# Neural-network predictions for materials that may not exist (not calculations)

monolayer SnO on HfTe2 / ML-r2SCAN+rVV10 with HSE06 band edges (remark: this method failed a lab check) / barrier height ΦBn 2.63 eV
monolayer SnSe2 on In(101) / ML-r2SCAN+rVV10 with HSE06 band edges (remark: this method failed a lab check) / barrier height ΦBn 0.03 eV
1L α-In2Se3 (octahedral In down) supported on Ti2CCl2 / ML-r2SCAN+rVV10 with HSE06 band edges (remark: this method failed a lab check) / barrier height ΦBn -0.15 eV
1L Bi2Se3 supported on Au (110) / ML-r2SCAN+rVV10 with HSE06 band edges (remark: this method failed a lab check) / barrier height ΦBn -0.77 eV
1L MoSSe (S side down) supported on Ir (111) / ML-r2SCAN+rVV10 with HSE06 band edges (remark: this method failed a lab check) / barrier height ΦBn 0.71 eV
1L BiOBr supported on Sb (0001) / ML-r2SCAN+rVV10 with HSE06 band edges (remark: this method failed a lab check) / barrier height ΦBn -0.19 eV
1L PtSe2 supported on NbN (100) / ML-r2SCAN+rVV10 with HSE06 band edges (remark: this method failed a lab check) / barrier height ΦBn 0.65 eV
1L BiOI supported on Os (10-10) / ML-r2SCAN+rVV10 with HSE06 band edges (remark: this method failed a lab check) / barrier height ΦBn -0.44 eV